Q: What does ML-r2SCAN+rVV10 give for the polar orthorhombic hafnia-structured zirconia (210)/rhodium (111) interface (remark: this method failed a lab check)?
A: The interfacial work of separation is 1.5 J/m².

Task: estimate the ML-DFT-r2SCAN result for the (010) surface plane of CaMg₅Au₃ in Cmcm.
Answer: work function 3.4 eV

Q: What does ML-r2SCAN+D3 give for amorphous germanium-arsenic-tellurium-selenium (9 at.% Ge, 27 at.% As, 17 at.% Te and 47 at.% Se) (remark: a learned potential made the glass)?
A: The formation energy is 0.0 eV per atom.

Q: What does ML-r2SCAN+rVV10 give for a-Hf₂₆.₉Si₁₀.₄Zr₁.₂O₃₀.₈N₃₀.₈ (remark: a learned potential made the glass)?
A: The formation energy is -2.5 eV per atom.

Q: What does ML-r2SCAN with HSE06 band edges give for the barium monogermanide/zinc telluride (110) metal-semiconductor junction (remark: this method failed a lab check)?
A: The Schottky barrier to the conduction band is 0.7 eV.

Task: estimate the ML-r2SCAN on a learned potential's paths result for rhodium interstitial migration in iron rhodium in I4₁ (path: the easiest).
Answer: diffusion barrier 0.3 eV

Q: What does ML-r2SCAN+U give for Sr2FeEr3O8 in P21?
A: The mh is 10 m0.

Q: What does ML-r2SCAN with HSE06 band edges give for a potassium-for-oxygen substitution in V₂O₃(SO₄)₂ in P2₁/c (under the most favorable growth conditions for the defect) (remark: further charges may be stable)?
A: The E_form (EF at midgap) is 1.2 eV.

Task: estimate the ML-r2SCAN+rVV10 result for Si₂Ni₄Ag₂Ge₉Pd₄ in Cmm2.
Answer: E_form -0.2 eV per atom

Q: What does ML-DD-RSH-CAM with spin-orbit coupling give for NaSrHfSbO₆ in F4̄3m?
A: The estimated band-gap energy is 7.2 eV.

Task: estimate the ML-r2SCAN with HSE06 band edges result for a vanadium-for-magnesium substitution in calcium magnesium silicide in Pnma (remark: further charges may be stable).
Answer: (+/0) donor level above the valence band 0.0 eV

Task: estimate the ML-r2SCAN+rVV10 with HSE06 band edges result for ML bismuth telluride/purple plague (111) (remark: this method failed a lab check).
Answer: Schottky barrier to the conduction band -0.9 eV

Task: estimate the ML-DFT-r2SCAN result for MnSiB2 in Cmcm.
Answer: E_form -0.1 eV per atom

Q: What does ML-DFT-r2SCAN give for Pt₃In₇ in Im3̄m?
A: The compression modulus is 102 GPa.

Task: estimate the ML-DFT-HSE06 result for the potassium vacancy in CsK₂MgF₅ in Immm (remark: further charges may be stable).
Answer: (+/0) donor level above the valence band 0.3 eV

Q: What does ML-DFT-r2SCAN give for Au₃W in contact with hafnium silicate (remark: a learned potential made the glass; this method failed a lab check)?
A: The effective workfunction Φ_eff is 4.8 eV.